Approximate values from a learned model for known or invented materials (not calculations):

Calculations on the (22-1) surface of V2W4Al3C3 (C2/c) with ML-r2SCAN yield a WF of 4.43 eV. With ML-r2SCAN, we obtain for a (20-1)-oriented Pd5Cu2Zn2 surface (Cm, no. 8) a WF of 4.76 eV. Calculations on the (110) surface of Sc4In4Ir5Pd5 (I4/mmm) with ML-r2SCAN yield a WF of 4.31 eV. Calculations on a (201)-oriented ordered In0.2Ga0.4Al0.4 surface (P4/mbm, no. 127) with ML-r2SCAN yield a WF of 4.08 eV. Calculations on a (214)-oriented CsZnTe surface (P4/nmm, no. 129) with ML-r2SCAN+rVV10 yield a WF of 2.49 eV. Calculations on a (10-2)-oriented Ti3CdCuB surface (P1, no. 1) with ML-r2SCAN yield a WF of 3.97 eV. Calculations on a (010)-oriented HfMn2N2 surface (Immm, no. 71) with ML-r2SCAN+rVV10 yield a WF of 3.46 eV. With ML-r2SCAN, we obtain for the (401) surface of MoAs2S (C2/m) a WF of 4.82 eV. Calculations on a (101)-oriented Fe3Ga2Al surface (Imma, no. 74) with ML-r2SCAN yield a WF of 4.45 eV. Calculations on a (102)-oriented Zr6AuIn surface (P4/mmm, no. 123) with ML-r2SCAN yield a WF of 3.69 eV. Calculations on a (113)-oriented Ti3Fe4Ga surface (P4/mmm, no. 123) with ML-r2SCAN yield a WF of 3.93 eV. With ML-r2SCAN, we obtain for a (331)-oriented CuNi4InSe8 surface (F-43m, no. 216) a WF of 5.28 eV.